Crystal; Theory; Remark; Work of separation (WoS) [J/m²]
PrH2(111) covered by CaO2H2(0001); ML-r2SCAN+rVV10; this method failed a lab check; 0.8
SnO2(100) covered by AuSn4(001); ML-r2SCAN+rVV10; this method failed a lab check; 0.9
monoclinic BiVO4(11-1) covered by Ba2ZrS4(001); ML-r2SCAN+rVV10; this method failed a lab check; 0.7
Ag2ZnSiS4(010) covered by InP(100); ML-r2SCAN+rVV10; this method failed a lab check; 0.7
F-43m CdTe(111)B on P4/mmm K2PdCl4(100); ML-r2SCAN+rVV10; this method failed a lab check; 0.3
monoclinic BiVO4(11-1) covered by Ba3V2O8(0001), coincidence cell 4; ML-r2SCAN+rVV10; this method failed a lab check; 0.9
LaOCl(001) covered by AlGaN2(100) [wurtzite (11-20)]; ML-r2SCAN+rVV10; this method failed a lab check; 0.8
Fm-3m Rh(100) on Fm-3m HoAs(100); ML-r2SCAN+rVV10; this method failed a lab check; 3.2
SrNbO3(010) covered by BP(110); ML-r2SCAN+rVV10; this method failed a lab check; 1.8
BaCu2O2(100) covered by TiO2(112) [I41/amd]; ML-r2SCAN+rVV10; this method failed a lab check; 0.9
BaHfN2(001) covered by NaMgAs(101); ML-r2SCAN+rVV10; this method failed a lab check; 0.9
TiN(100) covered by HfO2(001) [Pbca]; ML-r2SCAN+rVV10; this method failed a lab check; 2.0
Ca2PI(10-14) covered by AlAs(110); ML-r2SCAN+rVV10; this method failed a lab check; 0.7
AgTcO4(001) covered by InSe(0001) [P-6m2], coincidence cell 2; ML-r2SCAN+rVV10; this method failed a lab check; 0.3
P-6m2 NbN(10-10) on Fm-3m K2PtCl6(111); ML-r2SCAN+rVV10; this method failed a lab check; 0.3
InGaO3(0001) covered by 4H SiC(10-10); ML-r2SCAN+rVV10; this method failed a lab check; 2.6